All values below are estimates from a machine-learned model of what the named method would give, not calculations or measurements. Some random noise has been added.

ML-predicted HSE06 predicts the pair binding energy for one Ag atom in an interstitial position in the first coordination shell of As on the S sublattice in bulk 2H-MoS2 (remark: all defects neutral) to be 1.55 eV.
The ML-predicted HSE06 binding energy (separated minus paired, all defects neutral) for rutile TiO2 with As substituting for Ti sitting right next to substitutional Al on the Ti site is about 3.2 eV.
Within the ML-predicted HSE06 approximation, the binding energy (separated minus paired, all defects neutral) for HfO2 (P21/c) with Be substituting for Hf sitting right next to P substituting for O takes the value about 3.7 eV.
ML-predicted HSE06 puts the pair binding energy (neutral charge states, negative if unbound) for Sb on the O sublattice in the first coordination shell of H on the O sublattice in quartz-type GeO2 at 0.95 eV.
For quartz-type GeO2 containing an interstitial Ta atom and Cd substituting for Ge as nearest neighbours, the defect-pair binding energy (all species neutral, positive for attraction) at the ML-predicted HSE06 level of theory is 7.2 eV.
The binding energy (drop in energy from two distant neutral defects to one neutral pair) obtained with ML-predicted HSE06 for the first-neighbour pair formed by an interstitial F atom and the Co interstitial in rutile TiO2 is 3.57 eV.
Next is Zr occupying one La site with Hf at an interstitial site as its nearest neighbour in LaAlO3 (remark: all defects neutral), where ML-predicted HSE06 puts the pairwise binding energy at 3.8 eV.
The ML-predicted HSE06 functional places the neutral-pair binding energy (positive when the pair is more stable than its separate neutral parts) for the 1NN complex of a single Mn atom replacing Ga with H on the Sb sublattice in zinc-blende GaSb at 0.92 eV.
Our ML-predicted HSE06 estimate of the complex binding energy (sum of the two neutral formation energies minus that of the neutral pair) for the Hf-on-In substitution immediately neighbouring one Ag atom in an interstitial position in zinc-blende InP is about 0.0 eV.
Density functional theory with ML-predicted HSE06 puts the pairing energy (isolated neutral defects minus neutral pair, positive if bound) for the Fe_Si substitutional defect and a vacancy on the Si sublattice on neighbouring sites in α-quartz SiO2 at 2.52 eV.
We report the ML-predicted HSE06 binding energy (cost of moving the two defects far apart, all species neutral) for an interstitial C atom next to an extra C atom between lattice sites in ZrO2 as 1.5 eV.
Using ML-predicted HSE06, we find that the association energy (energy released on pairing, with all species neutral) for Al at an interstitial site immediately neighbouring one H atom in an interstitial position in TiO2 (I41/amd) is -0.01 eV.
For the neutral binding energy (referenced to the two isolated neutral defects, positive if pairing is favoured) of the nearest-neighbour configuration of one Ru atom in place of a host Sn atom and an extra Al atom between lattice sites in SnO2, ML-predicted HSE06 yields 2.7 eV.
As for the S-on-Se substitution and an added Cu atom on top of the layer side by side in monolayer WSe2, the pair dissociation energy (energy needed to split the neutral pair into isolated neutral defects) with ML-predicted HSE06 comes out at 0.6 eV.
If ML-predicted HSE06 is used for a pair of adjacent defects in In2O3 (Ia-3) comprising one Cl atom in an interstitial position and Br at a site normally held by O (remark: all defects neutral), the resulting binding energy is 2.5 eV.
For reference, the ML-predicted HSE06 pairing energy (isolated neutral defects minus neutral pair, positive if bound) for a single Ru atom replacing La adjacent to one Cl atom in place of a host O atom in LaAlO3 is 2.59 eV.
